A fitted model's guesses for known or invented materials (not calculations).

Task: estimate the ML-r2SCAN meta-GGA result for monoclinic Ba2PtZn (P21/m).
Answer: formation energy with SOC -0.56 eV atom⁻¹